Estimated by a model fitted to DFT

4H-SiC, Sc substituting for Si paired with a Na atom at an interstitial site
functional: ML-estimated HSE06
binding energy (positive if they attract) (Fermi level at the valence band's top): 0.46 eV

HfZrO4 (Pc), complex of Al in place of one Hf atom and a Cd_Zr substitution, an ordered alloy
functional: estimated HSE06
remark: shallow levels aren't counted
energy of the -1/-3 transition above the valence band top: 1.66 eV

cuprite (Cu2O), Y on the Cu site beside S replacing an O atom
functional: surrogate HSE06
binding energy (positive if they attract) (between neutral defects): 0.04 eV

θ-Al2O3 (C2/m), B_Al-F_i pair
functional: ML-predicted HSE06
remark: shallow levels aren't counted
position of the 0/-1 level above the VBM: 1.93 eV